According to ML-HSEsol, PbHg16Cd7Te8Se16 [Pm] has an energy of formation of -0.3 eV per atom.